Estimates for ideal, clean interfaces

Compound	Method	Remark	Work of separation [J m⁻²]
CoSn(0001)/CdTe(111)A junction	ML-estimated r²SCAN+rVV10	this method failed a lab check: work of separation	1.52
Sm(0001)/MgCl2(0001) junction	ML-estimated r²SCAN+rVV10	this method failed a lab check: work of separation	0.29
NbIr3(110)/Y4C5(010) junction	ML-estimated r²SCAN+rVV10	-	4.22
P-3m1 TiSe2(0001) on P-31m SrSb2O6(11-20)	ML-estimated r²SCAN+rVV10	this method failed a lab check: work of separation	0.3
SrTl(111)/La4Ti3O12(0001) junction	ML-estimated r²SCAN+rVV10	this method failed a lab check: work of separation	1.71
interface between Hf(0001) and AlPO4(10−12) (berlinite type)	ML-estimated r²SCAN+rVV10	this method failed a lab check: a work of adhesion's change between two substrates	1.92
ThIr5(11-21)/Au(111) junction	ML-estimated r²SCAN+rVV10	-	2.97
NbAs(001)/Mg3Sb2(10-11) junction	ML-estimated r²SCAN+rVV10	this method failed a lab check: work of separation	2.27